Estimates for ideal, clean interfaces

Within estimated r²SCAN+rVV10, I4/mmm Pt2Si(112) on P63/mmc Ta4AlC3(0001) is found to have an interfacial work of separation of 4.38 J/m2. Al (100) on a LaS (100) substrate was studied in estimated r²SCAN+rVV10, where its interfacial work of separation equals 1.29 J/m2. SnO2 (100) on a GdScO3 (001) substrate was studied in estimated r²SCAN+rVV10, where its interfacial work of separation equals 2.47 J/m2. Within estimated r²SCAN+rVV10, TiSi (001) on a TiRu (111) substrate is found to have an interfacial work of separation of 3.84 J/m2. TaRu (101) on a GaSb (100) substrate was studied in estimated r²SCAN+rVV10 (remark: this method failed a lab check: work of separation), where its interfacial work of separation equals 2.43 J/m2. Within estimated r²SCAN+rVV10, Nb3Se4 (10-10) on a TiPtGe (110) substrate (remark: this method failed a lab check: work of separation) is found to have an interfacial work of separation of 1.73 J/m2. LaCu2 (0001) on a Ti (0001) substrate was studied in estimated r²SCAN+rVV10, where its interfacial work of separation equals 3.6 J/m2. Within estimated r²SCAN+rVV10, MgCu2 (100) on a Zr3AlN (021) substrate is found to have an interfacial work of separation of 2.97 J/m2.